Estimated by a model fitted to DFT

| Crystal | Theory | Remark | Interface separation energy [J/m^2] |
|---|---|---|---|
| film of Tm (0001) on Ti3InN (111) | surrogate r²SCAN+rVV10 | - | 3.4 |
| film of AuZn (111) on BeTe (110) | surrogate r²SCAN+rVV10 | this method failed a lab check: work of separation | 0.8 |
| film of Ho (0001) on Pd2Si (10-10) | surrogate r²SCAN+rVV10 | - | 3.9 |
| film of NbSe3 (001) on Ca3VN3 (100) | surrogate r²SCAN+rVV10 | this method failed a lab check: work of separation | 1.1 |
| film of VB (001) on RuSb2 (010) | surrogate r²SCAN+rVV10 | this method failed a lab check: work of separation | 2.7 |
| film of Sc5Ge3 (0001) on NiB (111) | surrogate r²SCAN+rVV10 | - | 2.6 |
| film of CoAl (110) on trigonal SiO2 (01-11) | surrogate r²SCAN+rVV10 | this method failed a lab check: work of separation | 2 |
| film of RbMnF3 (100) on TiS2 (0001) | surrogate r²SCAN+rVV10 | - | 0.4 |
| film of Co2Si (101) on Ho (10-10) | surrogate r²SCAN+rVV10 | - | 4.1 |
| film of TiS3 (101) on SrO (100) | surrogate r²SCAN+rVV10 | - | 0.5 |
| film of Ti3Al (10-10) on Cu2GeTe3 (010) | surrogate r²SCAN+rVV10 | - | 2.3 |
| film of BaNb4O6 (100) on TlBr (110) | surrogate r²SCAN+rVV10 | this method failed a lab check: work of separation | 0.9 |
| film of cubic ZnS (111)A on BaMg2As2 (0001) | surrogate r²SCAN+rVV10 | - | 0.7 |
| film of KN3 (001) on MnO2 (100) | surrogate r²SCAN+rVV10 | - | 1 |
| C2/m Sr2Ru3O10(100) on P-6m2 MoP(10-11) | surrogate r²SCAN+rVV10 | - | 2.1 |
| R3c BiFeO3(11-20) on Pbcn AlTaO4(010) | surrogate r²SCAN+rVV10 | - | 1.8 |